Surrogate-model predictions

Pm-3m Ba3SnO(110) on P63/mmc Co(10-10)
functional: ML-r2SCAN+rVV10
work of separation: 1.2 J/m²

Ni(001) on Al-ended Ta2AlC(0001) (211 MAX structure)
functional: ML-r2SCAN+rVV10
remark: this method has passed no lab check, and failed one on pairs that react
work of separation: 4.6 J/m²

Fd-3m YPt2(100) on Fdd2 Y3Ge5(010)
functional: ML-r2SCAN+rVV10
work of separation: 2.4 J/m²

Pbam Y4C5(100) on Cmce LaOS(110)
functional: ML-r2SCAN+rVV10
remark: this method failed a lab check: work of separation
work of separation: 1.9 J/m²

Cmcm VB(010) on P63/mmc AuSn(0001)
functional: ML-r2SCAN+rVV10
work of separation: 3.5 J/m²

cubic LiBr (100) deposited on tetragonal WO3 (001)
functional: ML-r2SCAN+rVV10
work of separation: 0.3 J/m²

tetragonal BaNb7O9 (001) deposited on γ′-Cu3Al (021)
functional: ML-r2SCAN+rVV10
work of separation: 1.4 J/m²

tetragonal FePt (100) deposited on orthorhombic Ru5Si3 (110)
functional: ML-r2SCAN+rVV10
work of separation: 4.3 J/m²

hexagonal HfB2 (0001) deposited on monoclinic Y2MoO6 (110)
functional: ML-r2SCAN+rVV10
remark: this method failed a lab check: work of separation
work of separation: 2.9 J/m²

hcp Os (10-10) deposited on tetragonal BaTiO3 (100)
functional: ML-r2SCAN+rVV10
remark: this method failed a lab check: work of separation
work of separation: 2.7 J/m²

cubic SiGe (110) deposited on orthorhombic Ca3SiO (100)
functional: ML-r2SCAN+rVV10
work of separation: 1.6 J/m²

Pm-3m TiTc(111) on R-3m Ba3P2O8(0001)
functional: ML-r2SCAN+rVV10
remark: this method failed a lab check: work of separation
work of separation: 0.9 J/m²

Tl(0001) on LiTaO3(11−20) (lithium niobate structure)
functional: ML-r2SCAN+rVV10
remark: this method failed a lab check: a work of adhesion's change between two substrates
work of separation: 0.5 J/m²

trigonal SrMg2As2 (0001) deposited on monoclinic Cu2SiS3 (010)
functional: ML-r2SCAN+rVV10
work of separation: 0.8 J/m²

orthorhombic ScSi (010) deposited on orthorhombic NbB (001)
functional: ML-r2SCAN+rVV10
work of separation: 2.6 J/m²

tetragonal ZrO2 (100) deposited on tetragonal HfO2 (001)
functional: ML-r2SCAN+rVV10
work of separation: 2.1 J/m²